Provenance: each value below was estimated by a machine-learned model emulating the named method, and none was calculated or measured. Some random noise has been added.

Property: interfacial work of separation; system: the Mo(110)/La2SiO5(-101) (X1 oxyorthosilicate structure) interface with Al at 6.2 atoms per nm² (remark: this method failed a lab check: a work of adhesion's change between two substrates); surrogate r2SCAN+rVV10 value: 1.4 J/m².
With the surrogate r2SCAN functional, the film-substrate work of separation (including relaxation, with the impurity remaining on the surface where it is more stable) for NiAl(110) on Ti2N(110) (anti-rutile structure) with an amount of N equivalent to 1/3 ML trapped beneath the film (remark: not checked against measurements) works out to 1.76 J/m².
According to surrogate r2SCAN, the separation energy per unit area (after relaxation, impurity kept on the side that minimizes the energy) for Pt(111) on rutile-type SnO2(110) with 3.1 F atoms per square nanometre between them (remark: not checked against measurements) equals about 1.1 J/m².
At the surrogate r2SCAN+rVV10 level, the relaxed interfacial work of separation for Sn(100) deposited over N at a dose of 3.3e14 cm^-2 on ZnWO4(010) (wolframite structure) (remark: this method failed a lab check: a work of adhesion's change between two substrates) is about 0.9 J/m2.
In surrogate r2SCAN, the interfacial work of separation (both surfaces relaxed, impurity retained by the one that binds it more strongly) associated with Ta-ended Ta2AlC(0001) (211 MAX structure) covered first with 13.3 H atoms per square nanometre and then with TiN(001) (remark: not checked against measurements) is 0.4 J/m².
What does surrogate r2SCAN+rVV10 give for the film-substrate work of separation (including relaxation, with the impurity remaining on the surface where it is more stable) of the Sn(100)-on-C49-type TiSi2(010) interface carrying 2.7 P atoms per square nanometre (remark: this method has passed no lab check, and failed one on pairs that react)? 1.1 J/m2.
The entry for Cr(110) on ZrO2(111) (baddeleyite structure) with 6.1e14 Cl atoms per square centimetre trapped beneath the film (remark: this method failed a lab check: a work of adhesion's change between two substrates) records the surrogate r2SCAN+rVV10 relaxed separation work as 0.5 J/m².
The relaxed work of separation obtained with surrogate r2SCAN for Cu(001) deposited over 1.0e15 atoms/cm² of O on fluorite-type CaF2(111) (remark: not checked against measurements) is 0.14 J/m2.
At the surrogate r2SCAN+rVV10 level, the work of adhesion (energy per area to part the interface into relaxed surfaces, leaving the impurity where the energy is lower) for Na(110) in contact with OsB2(110) (ruthenium diboride structure) across an interface containing 1.11 ML of O (remark: this method has passed no lab check, and failed one on pairs that react) is 2.7 J/m².
Result for a film of TiN(001) on TiSi-ended Ti5Si3(0001) (Mn5Si3 structure) with O at 2/3 monolayer coverage at the interface (remark: not checked against measurements), surrogate r2SCAN level, relaxed work of separation: 0.8 J/m².
We consider Ag(111) on NiSi2(111) (fluorite structure) with 1.0e15 atoms/cm² of Cl trapped beneath the film (remark: this method has passed no lab check, and failed one on pairs that react), for which the surrogate r2SCAN+rVV10 interfacial work of separation (both surfaces relaxed, impurity retained by the one that binds it more strongly) is about 1.3 J/m2.
